Machine-learning estimates, not calculations

crystal, space group, system, method, remark, result
monoclinic HfO2, P21/c, N on O's site next to Na on Hf's site, estimated hybrid DFT (HSE06), -, pair binding energy (positive = bound) for N_O²⁺ + Na_Hf⁻ -> (N_O–Na_Hf)⁺ 3.23 eV
SiC, F-43m, "Ca migration by the vacancy mechanism, 3C, on Si's site, paired with a vacancy of Si, charge -4", ML-hybrid DFT (HSE06), -, migration barrier 4.18 eV
wurtzite aluminium nitride, "P6₃mc, #186", arsenic-zirconium pair (As_N–Zr_Al), estimated hybrid DFT (HSE06), -, pair binding energy (positive = bound) for As_N²⁺ + Zr_Al⁺ -> (As_N–Zr_Al)³⁺ -0.68 eV
alpha-gallium(III) nitride, -, beryllium-cobalt pair (Beᵢ–Coᵢ), estimated hybrid DFT (HSE06), shallow levels aren't counted, (4+/3+) level's depth below the conduction band minimum 2.55 eV
hexagonal lanthanum(III) oxide, "P3̄m1, #164", manganese-molybdenum pair (Mn_La–Mo_La), surrogate hybrid DFT (HSE06), shallow levels aren't counted, (2+/+) level's depth below the conduction band minimum 2.84 eV
monoclinic ZrO2, P21/c, interstitial Be next to interstitial Li, surrogate hybrid DFT (HSE06), shallow levels aren't counted, (3+/+) level relative to the valence band maximum 4.05 eV
zinc-blende GaAs, F-43m, B on Ga's site next to Fe on Ga's site, ML-estimated hybrid DFT (HSE06), -, pair binding energy (positive = bound) for B_Ga⁰ + Fe_Ga⁰ -> (B_Ga–Fe_Ga)⁰ 0.02 eV
ordered Hf₀.₅Zr₀.₅O₂, "Pc, #7", "copper-manganese pair (Cu_Hf–Mnᵢ), an ordered alloy", surrogate hybrid DFT (HSE06), shallow levels aren't counted, (0/-) level's depth below the conduction band minimum 2.61 eV
diamond cubic Si, Fd-3m, Pt on Si's site next to interstitial Cl, ML-predicted hybrid DFT (HSE06), -, "pair binding energy (positive = bound) for p-type limit, EF = Ev 0.52 eV"
wurtzite zinc(II) oxide, -, scandium-tin pair (Sc_Zn–Sn_Zn), estimated hybrid DFT (HSE06), shallow levels aren't counted, (3+/2+) level relative to the valence band maximum 1.92 eV
alpha-aluminium oxide, -, iron-magnesium pair (Fe_Al–Mg_Al), estimated hybrid DFT (HSE06), shallow levels aren't counted, (0/-) level relative to the valence band maximum 1.68 eV
c-indium sesquioxide, -, potassium-sodium pair (K_In–Naᵢ), ML-hybrid DFT (HSE06), shallow levels aren't counted, (+/0) level relative to the valence band maximum 0.64 eV